Rough figures, taken from calculations and perturbed at random.

Estimated CBO (InAs0.125Sb0.875 − In0.8125Al0.1875Sb) for the interface of InxAl1−xSb (x = 0.8125) with InAs1−xSbx (x = 0.875) on a (001) In0.8125Al0.1875Sb substrate (remark: a layer has next to no gap) (approximate HSE06 + spin-orbit coupling): -0.2 eV.
We report the approximate HSE06 + spin-orbit coupling CBO (In0.0625Ga0.9375As0.4375P0.5625 − In0.3125Ga0.6875P) for the interface of InxGa1−xP (x = 0.3125) with In0.0625Ga0.9375As0.4375P0.5625 on a (001) GaAs substrate as 0.0 eV.
In the approximate HSE06 + spin-orbit coupling description of the interface of MgS1−xTex (x = 0.5) with InAs1−xSbx (x = 0.0625) on a (110) MgS0.5Te0.5 substrate (remark: this method failed a lab check: barrier for electrons), the CBO (InAs0.9375Sb0.0625 − MgS0.5Te0.5) is about -1.3 eV.
If approximate HSE06 + spin-orbit coupling is used for the interface of AlP1−xSbx (x = 0.3125) with Ge on a (110) GaAs substrate (remark: this method failed a lab check: barrier for electrons), the resulting CBO (Ge − AlP0.6875Sb0.3125) is about 0.10 eV.
